Estimates for ideal, clean interfaces

fcc cobalt(111)/hexagonal zinc sulfide (10-10) [4H polytype] was studied in surrogate r²SCAN+rVV10 (remark: this method failed a lab check: work of separation), where its ideal work of separation equals 1.43 J m⁻².

Within surrogate r²SCAN+rVV10, Fd-3m YPt2(110) on Fm-3m Au(100) is found to have an ideal work of separation of 2.8 J m⁻².

Co(0001) on Bi2O3(010) (bismite structure) was studied in surrogate r²SCAN+rVV10 (remark: this method failed a lab check: a work of adhesion's change between two substrates), where its ideal work of separation equals 1.15 J m⁻².

Within surrogate r²SCAN+rVV10, fluorite-type nickel disilicide (110)/fluorite-type PtIn2(111) is found to have an ideal work of separation of 1.61 J m⁻².

Within surrogate r²SCAN+rVV10, hexagonal CaAgAs(0001)/trigonal SrMg2N2(0001) is found to have an ideal work of separation of 0.78 J m⁻².

calcium molybdate (112) covered by sodium(110) was studied in surrogate r²SCAN+rVV10 (remark: this method failed a lab check: a work of adhesion's change between two substrates), where its ideal work of separation equals 0.71 J m⁻².

Within surrogate r²SCAN+rVV10, cubic lutetium titanate (100)/rhombohedral barium hexafluorosilicate (10-10) is found to have an ideal work of separation of 0.65 J m⁻².

CrB-type nickel monoboride (010)/tetragonal silver indium selenide (110) was studied in surrogate r²SCAN+rVV10 (remark: this method failed a lab check: work of separation), where its ideal work of separation equals 1.03 J m⁻².

Within surrogate r²SCAN+rVV10, cubic SrHg(100)/cubic zinc sulfide (110) (remark: this method failed a lab check: work of separation) is found to have an ideal work of separation of 1.18 J m⁻².

Within surrogate r²SCAN+rVV10, cubic LaRu2(111)/L12 NbRh3(100) is found to have an ideal work of separation of 3.28 J m⁻².

Within surrogate r²SCAN+rVV10, yttrium oxide (110) covered by silver(001) (remark: this method failed a lab check: a work of adhesion's change between two substrates) is found to have an ideal work of separation of 0.87 J m⁻².

Within surrogate r²SCAN+rVV10, orthorhombic Ta3S2(010)/orthorhombic platinum monogermanide (011) is found to have an ideal work of separation of 0.63 J m⁻².

niobium monoboride (010) covered by thallium(0001) was studied in surrogate r²SCAN+rVV10 (remark: this method has passed no lab check, and failed one on pairs that react), where its ideal work of separation equals 2.26 J m⁻².

hexagonal BaAg5(0001)/cubic LuPd(100) was studied in surrogate r²SCAN+rVV10, where its ideal work of separation equals 2.38 J m⁻².

boron oxide (01−11) covered by nickel(001) was studied in surrogate r²SCAN+rVV10 (remark: this method failed a lab check: a work of adhesion's change between two substrates), where its ideal work of separation equals 0.64 J m⁻².

Within surrogate r²SCAN+rVV10, cubic iron(110)/cubic lanthanum oxide (110) (remark: this method failed a lab check: work of separation) is found to have an ideal work of separation of 0.83 J m⁻².

hexagonal PtSb(10-10)/fcc aluminum(100) was studied in surrogate r²SCAN+rVV10, where its ideal work of separation equals 1.42 J m⁻².

tetragonal rubidium azide (001)/orthorhombic barium cerate (010) was studied in surrogate r²SCAN+rVV10, where its ideal work of separation equals 0.76 J m⁻².

Within surrogate r²SCAN+rVV10, C2/m NbSb2(20-1) on Pm-3m TiRe(110) is found to have an ideal work of separation of 3.25 J m⁻².

cubic Co2MnSi(111)/cubic zirconium dodecaboride (111) was studied in surrogate r²SCAN+rVV10, where its ideal work of separation equals 4.86 J m⁻².

Within surrogate r²SCAN+rVV10, 2H-AgAlO2(11-20)/orthorhombic Na2PtO2(011) is found to have an ideal work of separation of 1.12 J m⁻².

L10 platinum manganese (101)/monoclinic tantalum ditelluride (20-1) was studied in surrogate r²SCAN+rVV10, where its ideal work of separation equals 1.2 J m⁻².

Pm-3m NbIr3(110) on F-43m ZnS(110) was studied in surrogate r²SCAN+rVV10 (remark: this method failed a lab check: work of separation), where its ideal work of separation equals 2.5 J m⁻².

zirconium nitride (001) covered by beryllium(0001) was studied in surrogate r²SCAN+rVV10 (remark: this method has passed no lab check, and failed one on pairs that react), where its ideal work of separation equals 2.28 J m⁻².